{"compound": "Au3Yb2Hf", "space_group": "#12", "method": "ML-r2SCAN", "electron-phonon resistivity at 300 K [μΩ-cm]": 45.1}
{"compound": "RbGe3As3", "space_group": "#62", "system": "V_Ge defect, under the most favorable growth conditions for the defect", "method": "ML-r2SCAN+rVV10 with HSE06 band edges", "remark": "further charges may be stable", "midgap formation energy [eV]": 1.58}